a-Fe81Ta4P15 by ML-DFT-r2SCAN (remark: a learned potential made the glass; the modulus is about 15% above a fully relaxed glass's) => Young's modulus 148 GPa
non-crystalline Sb46Se54 by ML-r²SCAN+rVV10 (remark: a learned potential made the glass) => Young's modulus 20.1 GPa
amorphous Ge47Si29P24 oxide by ML-r²SCAN+rVV10 (remark: a learned potential made the glass) => Young's modulus 55 GPa
non-crystalline Si60H31C9 (2.633 g/cc) by ML-r²SCAN+rVV10 (remark: a learned potential made the glass) => Young's modulus 138 GPa
non-crystalline (Al2O3)0.632(ZrO2)0.222(Nb2O5)0.077(SiO2)0.068 by ML-r²SCAN+rVV10 (remark: a learned potential made the glass) => Young's modulus 146 GPa
non-crystalline Bi51Ga11Te38 by ML-r²SCAN+rVV10 (remark: a learned potential made the glass) => Young's modulus 26.0 GPa
amorphous Zn76Hf13In11 oxide by ML-r²SCAN+rVV10 (remark: a learned potential made the glass) => Young's modulus 100 GPa
non-crystalline (In2O3)0.527(HfO2)0.382(SnO2)0.092 by ML-r²SCAN+rVV10 (remark: a learned potential made the glass) => Young's modulus 117 GPa
amorphous Hf89Ta7N4 oxide by ML-r²SCAN+rVV10 (remark: a learned potential made the glass) => Young's modulus 147 GPa
non-crystalline (SiO2)0.551(Al2O3)0.181(B2O3)0.138(K2O)0.13 by ML-r²SCAN+rVV10 (remark: a learned potential made the glass) => Young's modulus 45.4 GPa
a-Al76Y7B17 by ML-DFT-r2SCAN (remark: a learned potential made the glass; the modulus is about 15% above a fully relaxed glass's) => Young's modulus 96 GPa
non-crystalline (ZnO)0.701(HfO2)0.193(GeO2)0.091(Al2O3)0.015 by ML-r²SCAN+rVV10 (remark: a learned potential made the glass) => Young's modulus 101 GPa
non-crystalline Zn0.71Al0.29O0.819N0.218 by ML-r²SCAN+rVV10 (remark: a learned potential made the glass) => Young's modulus 109 GPa
amorphous Ti23Ta21Se56 by ML-r²SCAN+rVV10 (remark: a learned potential made the glass) => Young's modulus 64 GPa
non-crystalline Zr47Al5Si22B26 by ML-DFT-r2SCAN (remark: a learned potential made the glass; the modulus is about 15% above a fully relaxed glass's) => Young's modulus 151 GPa
amorphous Zr58La36Ti6 oxide by ML-r²SCAN+rVV10 (remark: a learned potential made the glass) => Young's modulus 111 GPa
amorphous hafnium germanium oxide (Ge/(Hf+Ge) = 0.09) by ML-r²SCAN+rVV10 (remark: a learned potential made the glass) => Young's modulus 144 GPa
non-crystalline (In2O3)0.205(SnO2)0.41(SiO2)0.386 by ML-r²SCAN+rVV10 (remark: a learned potential made the glass) => Young's modulus 97 GPa
amorphous Co58B36P6 by ML-DFT-r2SCAN (remark: a learned potential made the glass; the modulus is about 15% above a fully relaxed glass's) => Young's modulus 214 GPa
non-crystalline Sr30P16N39H15 (1.725 g/cc) by ML-r²SCAN+rVV10 (remark: a learned potential made the glass) => Young's modulus 42.9 GPa
a-Fe74Co14B12 by ML-DFT-r2SCAN (remark: a learned potential made the glass; the modulus is about 15% above a fully relaxed glass's) => Young's modulus 161 GPa
amorphous Sn63Zn29Mo8 oxide by ML-r²SCAN+rVV10 (remark: a learned potential made the glass) => Young's modulus 115 GPa
amorphous Si63B17Ti12Al8 oxide by ML-r²SCAN+rVV10 (remark: a learned potential made the glass) => Young's modulus 57 GPa
non-crystalline Ag21Te46S33 by ML-r²SCAN+rVV10 (remark: a learned potential made the glass) => Young's modulus 27.8 GPa